Properties predicted by machine learning for real and hypothetical materials (not simulated directly).

## Hf$_{3}$SnO$_{8}$ (space group No. 2), substitutional Lu on the Hf site
ML-r²SCAN with HSE06 band edges results
remark: further charges may be stable
(0/+) level relative to the valence band maximum: 0.5 eV

## Lu$_{2}$ZrO$_{5}$ (space group No. 63), substitutional Ni on the Zr site
ML-DD-RSH-CAM results
remark: further charges may be stable
(-/0) level relative to the valence band maximum: 2.4 eV

## BeMnGe$_{2}$O$_{6}$(110) (space group No. 15)
ML-r2SCAN results
surface formation energy: 0.8 J/m^2

## a-Fe$_{0.59}$P$_{0.18}$Co$_{0.13}$Zr$_{0.1}$
ML-r2SCAN results
remark: a learned potential made the glass
formation energy E$_{f}$: -0.2 eV atom⁻¹

## Sr2Mg2GeSi (space group P4mm), Mg vacancy
ML-DD-RSH-CAM results
remark: further charges may be stable
(-/0) level relative to the valence band maximum: 0.0 eV

## interface of CdSe with MgSe on CdTe(110)
ML-HSE06 with spin–orbit coupling results
remark: this method failed a lab check
VBM of CdSe relative to MgSe: 0.6 eV

## Na$_{2}$Ag$_{4}$Pb$_{3}$Cl$_{12}$ (space group No. 62)
ML-HSE06 results
ε$_{inf}$: 3.8

## Ba$_{4}$PtN (space group No. 15)
ML-r2SCAN results
formation energy per atom: -0.6 eV atom⁻¹

## a-Ni$_{0.75}$Zr$_{0.22}$Ti$_{0.03}$
ML-r2SCAN results
remark: a learned potential made the glass
mass density: 8.3 g cm⁻³

## amorphous As18Sb33Si8S37Ge4
ML-r²SCAN+D3 results
remark: a learned potential made the glass
energy of formation: -0.2 eV atom⁻¹

## HfGe (space group No. 62)
ML-r2SCAN results
predicted E$_{g}$: 0.0 eV

## Fe2P-type Pd$_{2}$Si(11$\bar{2}$1) covered by Fe(110)
ML-r²SCAN+rVV10 results
remark: this method failed a lab check
separation work: 3.8 J/m^2

## TiLuN$_{2}$ (space group No. 59), neutral N monovacancy, N-rich conditions
ML-r2SCAN results
formation energy E$_{f}$: 3.8 eV

## Zn2SiS4 (space group I-4), Si and Zn on each other's sites, charge: 0
ML-r2SCAN results
antisite pair formation energy (nearby sites): 2.4 eV

## KCaP (space group No. 216)
ML-HSE06 results
predicted E$_{g}$: 2.5 eV

## amorphous Ta75Y25 oxide
ML-r²SCAN with HSE06's shift results
remark: a learned potential made the glass; this method failed a lab check
predicted Tauc band gap: 4.8 eV